SiGe (001) contacted by WN was studied in ML-r2SCAN with HSE06 band edges (remark: this method failed a lab check), where its p-type barrier height equals 0.37 eV.

InGaAs2 (110) contacted by HfPt3 was studied in ML-r2SCAN with HSE06 band edges (remark: this method failed a lab check), where its p-type barrier height equals 0.59 eV.

Within ML-r2SCAN with HSE06 band edges, LaOs2 on BeTe(001) (remark: this method failed a lab check) is found to have a p-type barrier height of 1.16 eV.

Within ML-r2SCAN with HSE06 band edges, Ge (110) contacted by LaSe (remark: this method failed a lab check) is found to have a p-type barrier height of -0.09 eV.

Si (110) contacted by ScPt3 was studied in ML-r2SCAN with HSE06 band edges (remark: this method failed a lab check), where its p-type barrier height equals 0.52 eV.

Within ML-r2SCAN with HSE06 band edges, H-terminated diamond (111) contacted by MgGa2 (remark: this method failed a lab check) is found to have a p-type barrier height of 0.70 eV.

CdZnTe2 (001) contacted by VB2 was studied in ML-r2SCAN with HSE06 band edges (remark: this method failed a lab check), where its p-type barrier height equals 0.71 eV.

Within ML-r2SCAN with HSE06 band edges, NbB2 on 6H-SiC(0001) (remark: this method failed a lab check) is found to have a p-type barrier height of 2.32 eV.

ZnO (0001) contacted by NbC was studied in ML-r2SCAN with HSE06 band edges (remark: this method failed a lab check), where its p-type barrier height equals 2.91 eV.

RuSb on SiGe(001) was studied in ML-r2SCAN with HSE06 band edges (remark: this method failed a lab check), where its p-type barrier height equals 0.28 eV.

Si (111) contacted by ZrNi was studied in ML-r2SCAN with HSE06 band edges (remark: this method failed a lab check), where its p-type barrier height equals 0.75 eV.

Within ML-r2SCAN with HSE06 band edges, ZnO (000-1) contacted by CuTe (remark: this method failed a lab check) is found to have a p-type barrier height of 1.11 eV.

diamond (110) contacted by Ni3Al was studied in ML-r2SCAN with HSE06 band edges (remark: this method failed a lab check), where its p-type barrier height equals 0.97 eV.

Within ML-r2SCAN with HSE06 band edges, InAlP2 (001) contacted by NiZn (remark: this method failed a lab check) is found to have a p-type barrier height of 1.14 eV.

Ge (111) contacted by Ti2Cu3 was studied in ML-r2SCAN with HSE06 band edges (remark: this method failed a lab check), where its p-type barrier height equals 0.16 eV.

Nb3Os on c-BN(001) was studied in ML-r2SCAN with HSE06 band edges (remark: this method failed a lab check), where its p-type barrier height equals 2.51 eV.

YS on AlGaN2(10-10) was studied in ML-r2SCAN with HSE06 band edges (remark: this method failed a lab check), where its p-type barrier height equals 2.67 eV.

InGaP2 (110) contacted by MgEr was studied in ML-r2SCAN with HSE06 band edges (remark: this method failed a lab check; 4f levels left out), where its p-type barrier height equals 1.04 eV.

Within ML-r2SCAN with HSE06 band edges, diamond (110) contacted by Hf2Ga (remark: this method failed a lab check) is found to have a p-type barrier height of 1.03 eV.

Within ML-r2SCAN with HSE06 band edges, Ta2C on CdSe(10-10) (remark: this method failed a lab check) is found to have a p-type barrier height of 1.64 eV.

Mo3Ga on GaN(000-1) was studied in ML-r2SCAN with HSE06 band edges (remark: this method failed a lab check), where its p-type barrier height equals 2.17 eV.

Within ML-r2SCAN with HSE06 band edges, Ge (111) contacted by Hf3Rh5 (remark: this method failed a lab check) is found to have a p-type barrier height of 0.06 eV.

Ga2AsP (110) contacted by ScPd3 was studied in ML-r2SCAN with HSE06 band edges (remark: this method failed a lab check), where its p-type barrier height equals 0.80 eV.

InGaAs2 (001) contacted by VIr was studied in ML-r2SCAN with HSE06 band edges (remark: this method failed a lab check), where its p-type barrier height equals 0.52 eV.